Machine-learning estimates, not calculations

With ML-estimated HSE06, we obtain for the Li_i defect immediately neighbouring the O_i defect in β-Ga2O3 in C2/m a binding energy (positive if they attract) (between neutral defects) of 1.56 eV. With ML-predicted HSE06, we obtain for a complex of a chlorine atom occupying a silicon site and oxygen substituting for carbon in 4H-SiC (remark: shallow levels aren't counted) a E(+2/+1) − E_VBM of 1.14 eV.